Machine-learning estimates, not calculations

Hf(0001) [P63/mmc]/CdS(0001)B [P63mc] interface by surrogate r2SCAN+rVV10 (remark: this method failed a lab check: work of separation) -> work of separation 3.2 J m-2
Ta5B6(010) [Cmmm]/MgH2(110) [P42/mnm] interface by surrogate r2SCAN+rVV10 (remark: this method failed a lab check: work of separation) -> work of separation 1.8 J m-2
Ag(111) [Fm-3m]/LiI(111) [Fm-3m] interface by surrogate r2SCAN+rVV10 (remark: this method failed a lab check: work of separation) -> work of separation 0.4 J m-2
Cmmm BiTi8O7(010) on Fm-3m Pb(111) by surrogate r2SCAN+rVV10 -> work of separation 1 J m-2
Ag2BaGeS4(100) [I-42m]/Sr4As2O(110) [I4/mmm] interface by surrogate r2SCAN+rVV10 -> work of separation 0.6 J m-2
Pd(001) on Si2N2O(010) (sinoite structure) by surrogate r2SCAN+rVV10 (remark: this method failed its lab check) -> work of separation 2.2 J m-2
ScNiBi(110) [F-43m]/Zn2SnO4(100) [Imma] [spinel (110)] interface by surrogate r2SCAN+rVV10 -> work of separation 2.2 J m-2
SiTe2(01-11) [P-3m1]/Te(10-10) [P3121] interface by surrogate r2SCAN+rVV10 (remark: this method failed a lab check: work of separation) -> work of separation 0.2 J m-2
Pm-3m CoAl(110) on P213 RuSi(110) by surrogate r2SCAN+rVV10 (remark: this method failed a lab check: work of separation) -> work of separation 4.2 J m-2
ThTe(100) [Pm-3m]/TmN(100) [Fm-3m] interface by surrogate r2SCAN+rVV10 (remark: this method failed a lab check: work of separation) -> work of separation 2.4 J m-2
TiO(20-1) [C2/m]/YbHg(110) [Pm-3m] interface by surrogate r2SCAN+rVV10 -> work of separation 1.7 J m-2
Al2O3(01-12) [R-3c]/FeBO3(10-11) [R-3c] interface by surrogate r2SCAN+rVV10 -> work of separation 1.5 J m-2
Fm-3m Al(111) on Fd-3m MgIn2S4(100) by surrogate r2SCAN+rVV10 (remark: this method failed a lab check: work of separation) -> work of separation 1 J m-2
ThRh3(100) [Pm-3m]/Ag(110) [Fm-3m] interface by surrogate r2SCAN+rVV10 -> work of separation 2.5 J m-2
TiIr3(110) [Pm-3m]/Ga2Te5(101) [I4/m] interface by surrogate r2SCAN+rVV10 (remark: this method failed a lab check: work of separation) -> work of separation 3.2 J m-2
SrMg(110) [Pm-3m]/SrSnO3(001) [Pnma] interface by surrogate r2SCAN+rVV10 (remark: this method failed a lab check: work of separation) -> work of separation 2.7 J m-2